The numbers that follow are not calculations or measurements: all are machine-learned estimates of what the specified method would give. Some random noise has been added.

The surrogate DFT (r2SCAN) value of the work of adhesion (energy per area to part the interface into relaxed surfaces, leaving the impurity where the energy is lower) for the Pt3Sn(111)/S-terminated Ti2SC(0001) junction incorporating O at an areal density of 9.6 nm^-2 (remark: not checked against measurements) is 0.3 J/m².
Next is the Cd(0001)/baddeleyite-type ZrO2(111) interface after the addition of Ti at 8.8 atoms per nm² (remark: not checked against measurements), where surrogate DFT (r2SCAN) puts the relaxed adhesion energy (work per area to split the interface, minimized over which surface keeps the impurity) at 2.11 J/m².
The interfacial work of separation obtained with surrogate r²SCAN+rVV10 for an overlayer of TiN(001) on polar orthorhombic hafnia-type ZrO2(100) with 3.1e14 atoms/cm² of Cl at the buried interface (remark: this method failed a lab check: a work of adhesion's change between two substrates) is 0.7 J/m².
The surrogate r²SCAN+rVV10 result for the relaxed work of separation (cost per unit area of detaching the film, with the impurity on the more favourable face) of the Pd(001)/Sr-terminated SrHfO3(101) interface after the addition of 0.89 ML of Cl (remark: this method failed a lab check: a work of adhesion's change between two substrates) is 1.6 J/m².
For Ir(111) on OsB2(210) with 6.3 C atoms per square nanometre where the two meet (remark: this method has passed no lab check, and failed one on pairs that react), the impurity-modified work of separation expected from surrogate r²SCAN+rVV10 is 3.1 J/m².
For the Cu(111)/MoO2(-101) interface after the addition of C at a coverage of 0.40 ML (remark: not checked against measurements), the relaxed work of adhesion at the surrogate DFT (r2SCAN) level of theory is 0.6 J/m².
If surrogate r²SCAN+rVV10 is used for a film of TiN(001) on ε-TaN-type TaN(10-11) with 3.6e14 atoms/cm² of C at the interface (remark: this method has passed no lab check, and failed one on pairs that react), the resulting relaxed separation work is 2.6 J/m².
Note that the surrogate r²SCAN+rVV10 interfacial work of separation for the In(101)-on-Si2N2O(010) interface carrying N at an areal density of 4.7 nm^-2 (remark: this method failed its lab check) is about 1.7 J/m².
Going by surrogate r²SCAN+rVV10, the work of adhesion (energy per area to part the interface into relaxed surfaces, leaving the impurity where the energy is lower) for the Cd(0001)/tetragonal zirconia-type HfO2(001) interface with Cl at 0.42 monolayer coverage (remark: this method failed a lab check: a work of adhesion's change between two substrates) should be about 0.6 J/m².
What does surrogate DFT (r2SCAN) give for the relaxed work of separation (cost per unit area of detaching the film, with the impurity on the more favourable face) of Ru(0001) on O-terminated PdCoO2(0001) with 12.5 S atoms per square nanometre trapped beneath the film (remark: not checked against measurements)? about 0.4 J/m².
With the surrogate DFT (r2SCAN) functional, the film-substrate work of separation (including relaxation, with the impurity remaining on the surface where it is more stable) for the In(101)-on-TiSi-terminated Ti5Si3(10-11) interface carrying 5.7 atoms/nm² of B (remark: not checked against measurements) works out to 1.5 J/m².
For reference, the surrogate r²SCAN+rVV10 relaxed adhesion energy (work per area to split the interface, minimized over which surface keeps the impurity) for the Nb(110)/B-terminated Ta2B(001) interface with 7.5 F atoms per square nanometre (remark: this method has passed no lab check, and failed one on pairs that react) is 1.3 J/m².
